Learned estimates of DFT results for possibly hypothetical materials (not calculations):

Calculations on the Al–Mg antisite pair in rhombohedral MgAlAsSe (R3m) (charge: 0) with ML-r²SCAN+rVV10 yield an energy to exchange two nearby atoms of 0.56 eV. With ML-r2SCAN, we obtain for Co and Mg on each other's sites in Mg3Co20Ni6 (Fm-3m) (charge: 0) an energy to exchange two nearby atoms of 0.00 eV. Calculations on the Si–Ti antisite pair in hexagonal titanium silicon carbide (P6_3/mmc) (charge: 0) with ML-r2SCAN yield an energy to exchange two nearby atoms of 3.72 eV. Calculations on the Pd–Au antisite pair in tetragonal Sc3PdAu2 (P4/mmm) (charge: 0) with ML-r2SCAN yield an energy to exchange two nearby atoms of 0.06 eV. With ML-r2SCAN, we obtain for the Au–Cu antisite pair in triclinic Cu3Au7Al2 (P-1) (charge: 0) an energy to exchange two nearby atoms of 0.00 eV. Calculations on Al and Ga on each other's sites in Na2GaAlS4 (P-3m1) (charge: 0) with ML-r2SCAN yield an energy to exchange two nearby atoms of -0.27 eV. Calculations on the Ba–Ag antisite pair in triclinic Ba8AgP5 (P1) (charge: 0) with ML-r²SCAN+rVV10 yield an energy to exchange two nearby atoms of 1.62 eV. Calculations on the Bi–Mn antisite pair in monoclinic Bi4MnTe7 (C2/m) (charge: 0) with ML-r²SCAN+rVV10 yield an energy to exchange two nearby atoms of 0.19 eV. With ML-r2SCAN, we obtain for the Ti–Ca antisite pair in rhombohedral Ca2Ti3O8 (R3) (charge: 0) an energy to exchange two nearby atoms of 1.79 eV. Calculations on the Cs–Ta antisite pair in orthorhombic CsTa2Se4 (Pmmn) (charge: 0) with ML-r2SCAN yield an energy to exchange two nearby atoms of 5.63 eV. Calculations on Ag and Sr on each other's sites in Sr2AgZn7 (Amm2) (charge: 0) with ML-r2SCAN yield an energy to exchange two nearby atoms of 1.47 eV. Calculations on the Al–Pt antisite pair in tetragonal AlZn2Pt5 (I4/m) (charge: 0) with ML-r2SCAN yield an energy to exchange two nearby atoms of 1.33 eV. With ML-r²SCAN+rVV10, we obtain for S and Hg on each other's sites in Hg2TeS (P3m1) (charge: 0) an energy to exchange two nearby atoms of 2.49 eV. With ML-r2SCAN, we obtain for the Ba–Ge antisite pair in hexagonal BaGeP (P6_3/mmc) (charge: 0) an energy to exchange two nearby atoms of 2.96 eV. With ML-r2SCAN, we obtain for Cr and Ni on each other's sites in NiCr2S4 (C2/m) (charge: 0) an energy to exchange two nearby atoms of 0.39 eV. Calculations on Ni and Zn on each other's sites in Ni3ZnS4 (P-43m) (charge: 0) with ML-r2SCAN yield an energy to exchange two nearby atoms of 0.43 eV. With ML-r²SCAN+rVV10, we obtain for the P–Te antisite pair in rhombohedral P2Te2S (R-3m) (charge: 0) an energy to exchange two nearby atoms of 0.54 eV. Calculations on the Zr–Al antisite pair in orthorhombic Zr2AlGe3 (Amm2) (charge: 0) with ML-r2SCAN yield an energy to exchange two nearby atoms of 1.88 eV. With ML-r2SCAN, we obtain for the Ba–Se antisite pair in monoclinic Ba5Se4 (P2_1/c) (charge: 0) an energy to exchange two nearby atoms of 5.44 eV. Calculations on Te and Y on each other's sites in Li8Y3AlTe10 (C2) (charge: 0) with ML-r²SCAN+rVV10 yield an energy to exchange two nearby atoms of 4.50 eV. Calculations on the Gd–Mg antisite pair in C15 GdMg2 (charge: 0) with ML-r2SCAN yield an energy to exchange two nearby atoms of 0.99 eV. Calculations on the Sr–Ga antisite pair in monoclinic Sr3PdGa10O20 (C2/m) (charge: 0) with ML-r2SCAN yield an energy to exchange two nearby atoms of 3.06 eV. Calculations on the Al–Ca antisite pair in monoclinic CaMnAl2O6 (C2) (charge: 0) with ML-r²SCAN+U yield an energy to exchange two nearby atoms of 3.61 eV. With ML-r²SCAN+U, we obtain for the O–Te antisite pair in orthorhombic CoTe2O5 (Pnma) (charge: 0) an energy to exchange two nearby atoms of 5.53 eV. With ML-r2SCAN, we obtain for the Ge–As antisite pair in cubic Ge3As4O12 (I-43d) (charge: 0) an energy to exchange two nearby atoms of 2.41 eV. With ML-r2SCAN, we obtain for the Ir–Ga antisite pair in hexagonal Ga7Ir2Pd (P-6m2) (charge: 0) an energy to exchange two nearby atoms of 1.49 eV. With ML-r2SCAN, we obtain for the Ge–Al antisite pair in orthorhombic Ge13Al3 (Amm2) (charge: 0) an energy to exchange two nearby atoms of 0.22 eV. Calculations on B and W on each other's sites in B6WO12 (R-3) (charge: 0) with ML-r2SCAN yield an energy to exchange two nearby atoms of 3.13 eV. With ML-r²SCAN+rVV10, we obtain for the Ag–Sb antisite pair in hexagonal SrAgSb (P6_3/mmc) (charge: 0) an energy to exchange two nearby atoms of 2.59 eV. Calculations on the Ru–W antisite pair in orthorhombic WRuSn (Ima2) (charge: 0) with ML-r2SCAN yield an energy to exchange two nearby atoms of 0.13 eV. With ML-r²SCAN+rVV10, we obtain for Cu and S on each other's sites in Cu4SnS4 (Pnma) (charge: 0) an energy to exchange two nearby atoms of 2.20 eV. With ML-r2SCAN, we obtain for Ga and Ti on each other's sites in Ti3Ga2 (P4/mbm) (charge: 0) an energy to exchange two nearby atoms of 2.21 eV.